Ni (111)/Li3PO4 (010) | ML-r²SCAN+rVV10 (remark: this method failed a lab check) | interface separation energy: 0.72 J m-2
Zn2AuAsN4 in I-4, N on Zn's site | ML-HSE06 (remark: further charges may be stable) | (-/0) level relative to the valence band maximum: 1.22 eV
Ca3Rh2As3 in Cmcm, (010) surface | ML-r2SCAN | surface energy σ: 0.64 J m-2
monoclinic Sr2Pd6Sb in C2/m, no. 12 | ML-r2SCAN | estimated energy band gap: 0.00 eV